Machine-learning estimates for possibly hypothetical materials (not first-principles results):

SrCN2 (No. 167) was studied in ML-HSE06, where its α_e equals 6.25 Å³ per formula unit.
Within ML-r2SCAN, WPt6Zn (P4/mmm) is found to have an electronic DOS at the Fermi energy of 0.447 per eV per atom.